Machine-learning estimates for known or invented materials (not first-principles results)

Task: estimate the ML-r2SCAN+rVV10 result for BaMg₂BiSb [P3m1, #156].
Answer: vibrational Helmholtz free energy at 1000 K -468 meV/atom

Task: estimate the ML-r2SCAN+rVV10 result for FrSeCN [Pnma, #62].
Answer: vibrational Helmholtz free energy at 1000 K -405 meV/atom

Q: What does ML-r2SCAN give for Ba₃Rh [P2₁/m, #11]?
A: The vibrational Helmholtz free energy at 1000 K is -633 meV/atom.

Task: estimate the ML-r2SCAN+rVV10 result for KErHSeCl₃ [P2₁, #4].
Answer: vibrational Helmholtz free energy at 1000 K -391 meV/atom

Q: What does ML-r2SCAN+rVV10 give for MnPSe₃Te [P3₁, #144]?
A: The vibrational Helmholtz free energy at 1000 K is -436 meV/atom.

Task: estimate the ML-r2SCAN result for Mg3Ni20P6 [Fm-3m].
Answer: vibrational Helmholtz free energy at 1000 K -312 meV/atom

Task: estimate the ML-r2SCAN+U result for SrMnSi₂O₆ [C2/c, #15].
Answer: vibrational Helmholtz free energy at 1000 K -173 meV/atom

Task: estimate the ML-r2SCAN+rVV10 result for Ag₂BeSnTe₄ [I4̄, #82].
Answer: vibrational Helmholtz free energy at 1000 K -488 meV/atom

Q: What does ML-r2SCAN give for Ra₂Y₂O₅ [C2/m, #12]?
A: The vibrational Helmholtz free energy at 1000 K is -324 meV/atom.

Task: estimate the ML-r2SCAN+U result for Ba₇Tc(BO₃)₆ [P1̄, #2].
Answer: vibrational Helmholtz free energy at 1000 K -213 meV/atom

Q: What does ML-r2SCAN give for CsGeON [Pca21]?
A: The vibrational Helmholtz free energy at 1000 K is -289 meV/atom.

Task: estimate the ML-r2SCAN result for Ti₃MnNiSe₇ [R3, #146].
Answer: vibrational Helmholtz free energy at 1000 K -402 meV/atom

Task: estimate the ML-r2SCAN result for Ag6TiS8 [Fm-3m].
Answer: vibrational Helmholtz free energy at 1000 K -425 meV/atom

Q: What does ML-r2SCAN+U give for RbCoF₃ [C2/m, #12]?
A: The vibrational Helmholtz free energy at 1000 K is -346 meV/atom.

Task: estimate the ML-r2SCAN+rVV10 result for CaAg₂GeSe₄ [Pmn2₁, #31].
Answer: vibrational Helmholtz free energy at 1000 K -496 meV/atom

Task: estimate the ML-r2SCAN result for La₂Hf₉Al₁₂Rh₃Au₇ [I4̄, #82].
Answer: vibrational Helmholtz free energy at 1000 K -395 meV/atom

Q: What does ML-r2SCAN+rVV10 give for NaCuHf₂Se₅ [Cmcm, #63]?
A: The vibrational Helmholtz free energy at 1000 K is -455 meV/atom.

Task: estimate the ML-r2SCAN result for Cs₂Bi₂(SeO₃)₃F₂ [Cm, #8].
Answer: vibrational Helmholtz free energy at 1000 K -334 meV/atom

Q: What does ML-r2SCAN give for Na₈SnGe₇O₁₂ [R3, #146]?
A: The vibrational Helmholtz free energy at 1000 K is -292 meV/atom.

Task: estimate the ML-r2SCAN+U result for Ag₂UF₆ [Immm, #71].
Answer: vibrational Helmholtz free energy at 1000 K -384 meV/atom

Q: What does ML-r2SCAN+rVV10 give for AgScTe₂ [P4̄m2, #115]?
A: The vibrational Helmholtz free energy at 1000 K is -520 meV/atom.

Task: estimate the ML-r2SCAN+U result for Sr2CoTaO6 [Fm-3m].
Answer: vibrational Helmholtz free energy at 1000 K -231 meV/atom

Q: What does ML-r2SCAN+rVV10 give for BaLaCuSe₂S [Cmcm, #63]?
A: The vibrational Helmholtz free energy at 1000 K is -464 meV/atom.

Task: estimate the ML-r2SCAN+rVV10 result for RbNaMg₈Sb₄P₂ [P2₁/m, #11].
Answer: vibrational Helmholtz free energy at 1000 K -399 meV/atom

Task: estimate the ML-r2SCAN result for Nb₄Rh₅Sb₅ [I4̄, #82].
Answer: vibrational Helmholtz free energy at 1000 K -380 meV/atom

Task: estimate the ML-r2SCAN+rVV10 result for Hf₂Si₂WSe₂O₂F₆ [P1̄, #2].
Answer: vibrational Helmholtz free energy at 1000 K -280 meV/atom

Q: What does ML-r2SCAN+rVV10 give for SrCaGa2GeP3N7 [P21/c]?
A: The vibrational Helmholtz free energy at 1000 K is -187 meV/atom.

Q: What does ML-r2SCAN+U give for V3MoO6 [R-3]?
A: The vibrational Helmholtz free energy at 1000 K is -185 meV/atom.

Task: estimate the ML-r2SCAN result for Ga7BP8 [F-43m].
Answer: vibrational Helmholtz free energy at 1000 K -275 meV/atom

Q: What does ML-r2SCAN give for RaSrPtO₃ [C2/m, #12]?
A: The vibrational Helmholtz free energy at 1000 K is -345 meV/atom.

Q: What does ML-r2SCAN+U give for Sr₃LaNi₂O₈ [Amm2, #38]?
A: The vibrational Helmholtz free energy at 1000 K is -267 meV/atom.

Q: What does ML-r2SCAN+rVV10 give for Mg₄HfS₆ [C2/m, #12]?
A: The vibrational Helmholtz free energy at 1000 K is -317 meV/atom.